README: all listed values are machine-learned estimates of what the stated method would give and should not be cited as calculations or measurements. Some random noise has been added.

The ML-HSE06 binding energy (neutral defects, > 0 is attractive) for a fluorine atom occupying a sulfur lattice site neighboring a chlorine atom occupying a sulfur lattice site in tungstenite (tungsten(IV) sulfide) (No. 194) is 0.8 eV.
Estimated relaxed separation work (lower of the values for leaving the impurity on the film or on the substrate) for Zn (0001) deposited over Cr at a coverage of 0.33 ML on C49-structured TiSi$_{2}$ (001) (remark: this method has passed no lab check, and failed one on pairs that react) (ML-r²SCAN+rVV10): about 2.5 J/m2.
System: a pair made of the Zn interstitial and a substitutional P dopant in Ge; functional: ML-HSE06; binding energy of the complex for neutral defects (positive means attraction): about 0.2 eV.
ML-r2SCAN interfacial segregation energy (energy at the preferred interface site, taking the semiconductor interior as zero) for Li at an interstitial site sitting between the Ta$_{5}$Si$_{3}$ film and the Si (111) surface (remark: an idealized interface): -0.5 eV.
The ML-r2SCAN prediction for the bulk-to-interface segregation energy of Al at an interstitial site in the interfacial region of amorphous Hf$_{0.5}$Zr$_{0.5}$O$_{1.45}$N$_{0.36}$/Si (100) (remark: an idealized interface; a learned potential made the glass) is -3.8 eV.
